Estimates, from a fitted model

Each compound, then its ML-estimated incompressibility [GPa]
FeH2SeO5, 45.0
Er0.9Pr0.1MnO3, 173
NaCdF3, 57
HgBi4S8, 41.0
BaSrSi (space group Pnma), 29.2
Ho2Mo1.6Ta0.4C3, 170
Sr4Nb4TmGaO17, 130
Cr2AsC, 175
Cu9Sn4, 106
SrCo3Ge2O8, 100
Na(NiSb3)4, 78
YGaI (space group C2/m), 32.0
NbHS2, 48.8
PrZn6Ge3P9, 74
CsGdO2, 76
TlBi2Se6, 37.4
La0.96Pr0.04Te, 59
BaNiO8Pd3, 78
NdFeAsO0.93F0.07, 96
Bi4Te2O11, 91
Na5AlSe4, 27.2
YCo4.49Fe0.51, 130
SrAg4P2, 66
K3Bi7Se12, 30.9
BiN2, 83
CsGe3, 23.2
AlNO4, 29.8
MnAlPd2, 141
B3V3Sn2O16, 54
Mn(ClO3)2, 15.0
CaMg2In2CuF14, 66
Nd3ErS6 (space group P2/m), 79